Properties predicted by machine learning

ML-r²SCAN run on La2Ni3ZnGa4 in P4/mmm, #123 finished: highest plasma frequency = 4.6 eV
ML-r²SCAN run on Zr13Mo3 in Amm2, #38 finished: highest plasma frequency = 3.4 eV
ML-r2SCAN+rVV10 run on Pb8RhSn7Te16 in P1, #1 finished: highest plasma frequency = 1.5 eV
ML-r²SCAN run on BaCa3Au5 in Immm finished: highest plasma frequency = 4.2 eV
ML-r²SCAN run on Ir9Al4 in I4/m, #87 finished: highest plasma frequency = 3.2 eV
ML-r²SCAN run on Ba7La10Ga14Si7Hg13 in P3m1, #156 finished: highest plasma frequency = 1.6 eV
ML-r²SCAN run on Ca3Rh4Al2 in C2/m finished: highest plasma frequency = 4.4 eV
ML-r²SCAN run on RuRhPd in P4/nmm finished: highest plasma frequency = 7.4 eV
ML-r2SCAN+U run on Pu2Ag6IBr3F12 in P4/mmm, #123 finished: highest plasma frequency = 0.9 eV
ML-r²SCAN run on Hf2ZnAl in P4mm, #99 finished: highest plasma frequency = 4.9 eV
ML-r²SCAN run on Sc2Pt5GaSi2 in P4/mbm, #127 finished: highest plasma frequency = 5.2 eV
ML-r²SCAN run on Hf2TaZn in P4/mmm, #123 finished: highest plasma frequency = 5.5 eV
ML-r²SCAN run on ScZnSn in P63/mmc finished: highest plasma frequency = 3.1 eV
ML-r²SCAN run on Ba4Ga8Bi5Au5 in Cm, #8 finished: highest plasma frequency = 3.8 eV
ML-r²SCAN run on La3Ag in Pnma finished: highest plasma frequency = 1.9 eV
ML-r²SCAN run on Er2NiAl7Ge4 in P-421m, #113 finished: highest plasma frequency = 3.4 eV